Machine-learning estimates, not calculations

We ran estimated r2SCAN+rVV10 on the orthorhombic FeB (001)/bcc W (100) interface and found that its work of interfacial separation is 4.58 J/m².
When the marcasite-type CuSe2 (010)/rhombohedral CaGa2As2 (10-14) interface is calculated with estimated r2SCAN+rVV10 (remark: this method failed a lab check: work of separation), the work of interfacial separation is 0.72 J/m².